Within ML-r2SCAN+rVV10, Na2Ga2H22C9Br3N9 [#8] is found to have an electron effective mass m* of 1.14 mₑ.
Ba2PdH4 [P21/m] was studied in ML-r2SCAN+rVV10, where its electron effective mass m* equals 0.80 mₑ.
Ag2K13P5 [#194] was studied in ML-r2SCAN+rVV10, where its electron effective mass m* equals 0.31 mₑ.
Within ML-r2SCAN, In3O7Ta [#20] is found to have an electron effective mass m* of 0.30 mₑ.